Machine-learning estimates, not calculations

With ML-predicted HSE, we obtain for a Hf vacancy complexed with a Se dopant on an O site in monoclinic hafnium oxide a binding energy (positive if they attract) (between neutral defects) of 5.86 eV. With estimated HSE, we obtain for interstitial Ga complexed with a Fe dopant on a Ga site in gallium nitride (GaN) a binding energy (positive if they attract) (between neutral defects) of 2.39 eV. Calculations on K on Al's site next to interstitial Fe in α-Al2O3 [R-3c] with ML-predicted HSE yield a binding energy (positive if they attract) (K_Al(-1) + Fe_i(+2) → K_Al–Fe_i(+1)) of 2.86 eV. With estimated HSE, we obtain for an O dopant on a C site complexed with a Cl dopant on a C site in 4H-silicon carbide a binding energy (positive if they attract) (between neutral defects) of 1.25 eV. With estimated HSE, we obtain for a Ca dopant on a Zr site complexed with a C dopant on an O site in HZO (HfZrO4) [Pc] (ordered alloy) a binding energy (positive if they attract) (between neutral defects) of 4.99 eV. Calculations on Cl at an interstitial site complexed with a Li dopant on an Al site in aluminum nitride (AlN) with surrogate HSE yield a binding energy (positive if they attract) (between neutral defects) of 4.19 eV. Calculations on a Sn dopant on a Si site complexed with a Br dopant on an O site in alpha-quartz silica [P3221] with ML-predicted HSE yield a binding energy (positive if they attract) (Br_O(-1) + Sn_Si(0) → Br_O–Sn_Si(-1)) of 1.81 eV.